Estimates, from a fitted model

Each compound, then its ML-estimated Debye temperature [K]
TeReSi: 273
Co3AlN (Pm-3m): 502
Cr0.91Se1.9S0.1: 259
Zr2P0.21Fe0.79: 299
Te2Pt3: 212
TaGaP: 382
Sr2CuS0.4W0.6O6: 368
EuPt4: 231
DyFe2Ga3: 346
GaZr2C: 472
YSi6Sn6: 301
Si2Hf0.38S0.62 (P63/mmc): 476
Rh0.7Ru0.3: 505
Ir8N7O: 352
AsW: 368
Ru2As: 330
Ga2CoGd (Cmmm): 292
Fe0.81Mn0.19: 443
Mg2Ag3SbO6: 355
IrIn2: 242
Al9Si4 (Cmcm): 453
Re2TbGeC: 299
Ag2Re2Sm2C (C2/m): 229
Ni6Co6C: 425